Estimates, from a fitted model

# ML-estimated melting point [K]; ML-estimated formation enthalpy [eV/atom]; ML-estimated coefficient of thermal conductivity [W/m·K]; ML-estimated Debye θ [K]; ML-estimated elastic modulus [GPa]
CaTeRuO6 = 1500 -1.8 5.2 400 120
TbFeP2 = 1700 -1.1 6.8 399 170
CaIn8Pt3 = 1200 -0.54 28.4 212 90
Sc57Fe13 = 1400 -0.13 6.8 347 80
Rb5MnSe2Br15 = 820 -1.1 0.473 135 20
CeOsO4 = 1800 -2.4 3.98 383 160
GaHI4O12 = 670 -0.63 1.14 244 48
WBr4O = 520 -1.0 1.00 132 24
V3Ga5 = 1300 -0.22 4.77 438 190
CsH3F4 (space group #167) = 320 -2.0 1.16 176 13
Pd2Ru = 1800 0.06 74 379 250
MnCo = 1800 -0.15 56 466 230
Ce5Hf2 = 1000 -0.08 6.3 148 45
Ag2MgSe2S6 = 660 -0.32 0.65 210 35
Ga3CoCuH3O8 = 1300 -1.6 3.31 505 150
Zr3Mn5 = 1700 -0.22 6.2 374 170
BeP2Si = 2000 -0.50 65 657 170
Mg1.89Ca0.11Ge (space group Fm-3m) = 1300 -0.38 3.62 465 100
CuIn0.3Al0.7Te2 = 1200 -0.42 2.66 216 58
In3SmO6 (space group #225) = 2200 -2.4 5.5 400 160
ZnCuSb = 940 -0.12 35.8 255 80
Tb26Al9Ru8 = 1200 -0.45 1.09 218 80
AlGeSe = 1300 -0.68 11.5 256 54
Cs5LaCeCl12 = 840 -2.4 0.65 142 18